Estimated by a model fitted to DFT

crystal, method, work of separation [J/m²]
orthorhombic BaAg₂ (011)/tetragonal Mo₂B (101), ML-r²SCAN+rVV10, 1.93
cubic GaN (110)/orthorhombic Ag₂O₃ (010), ML-r²SCAN+rVV10, 2.65
face-centered cubic Au (111)/L12 ThRh₃ (100), ML-r²SCAN+rVV10, 3.18
α-Ti₃AlC₂ (0001)/hexagonal LaZn₅ (0001), ML-r²SCAN+rVV10, 3.95